Crystal & Space group & Theory & Remark & Result \\
\hline
Ni2Ir3Pt2Au3 & P4/mmm & ML-r2SCAN & - & negative ratio of transverse to axial strain 0.35 \\
Hf3In2Sn4Te12 & Pna21 & ML-r²SCAN+SOC & - & r²SCAN energy gap with spin-orbit interaction 0.4 eV \\
Ti3Rh2Si3 & Cmcm & ML-r2SCAN & - & daylight transmission at 10 nm thickness 23 % \\
KNaMg4Al2S8 & Cm & ML-r2SCAN & - & electron mass parallel to the c-axis 0.3 m_0 \\
TlCu5V3O13 & P-1 & ML-r²SCAN+U & - & lowest energy among non-FM spin configurations, referenced to FM -8 meV per magnetic atom \\
Hf2BiRu3 & P4/mmm & ML-r2SCAN & - & Re(ε) at 633 nm 11 \\
MgPt3O6 & Cmmm & ML-HSE06, of the electrons alone, at long wavelengths & - & refractive index (RI) 2.8 \\
LiSSiN & R3m & ML-r2SCAN & - & maximum longitudinal piezoelectric strain coefficient 4 pC/N \\
a-Hf$_{20.8}$Ti$_{10.2}$Al$_{1.7}$Ca$_{1.4}$O$_{65.9}$ & - & ML-r²SCAN+rVV10 & a learned potential made the glass & mean cationic coordination number ⟨CN⟩ 6.1 \\
Ca3BiAs2Pt2Rh & I4mm & ML-r2SCAN & - & lowest bare plasma energy over all polarisations 1.6 eV \\
La2In3Ge & P-6m2 & ML-r2SCAN & - & elastic stiffness constant C44 36 GPa \\
Ag11Bi5O12 & Cm & ML-r²SCAN+rVV10 & - & crystallographic density Dx 8.8 g/cm3 \\